Surrogate-model predictions

| Crystal | System | Method | Remark | Result |
|---|---|---|---|---|
| monoclinic HfO2 | first-neighbour pair formed by substitutional B on the Hf site and Al on the Hf sublattice | estimated HSE06 | shallow levels aren't counted | (+2/+1) level measured from the valence band maximum 0.54 eV |
| bulk 2H-MoS2 | 1NN complex of F at a site normally held by S with the O interstitial | ML-HSE06 | - | binding energy associated with F_S(-1) + O_i(0) → F_S–O_i(-1) 0.65 eV |